1. K4Ba4Ta3AsS16 (space group P63mc): ML-r²SCAN+rVV10 rigidity modulus 13 GPa
2. ZnFeTi(VO4)3 (space group R3c): ML-HSE06 predicted band gap E_g 3.6 eV
3. Rb2Co2PdS4 (space group C2/m): ML-r2SCAN electron effective mass 1.9 m₀
4. Cd2Zn3O5 (space group C2): ML-r2SCAN hole mass 1.8 m₀
5. (110)-oriented GdCrO4F surface (space group C2/m): ML-r2SCAN γ_surf 0.5 J m-2
6. K2Rb4Zn2O5 (space group P42/m): ML-r2SCAN electron effective mass 0.4 m₀
7. (310)-oriented CuMg4O5 surface (space group I4/m), from the bulk band edges: ML-r²SCAN+U ionization energy 4.3 eV
8. Er4Fe3RhSe4 (space group P3m1): ML-r2SCAN (remark: 4f levels left out) predicted band gap E_g 0.0 eV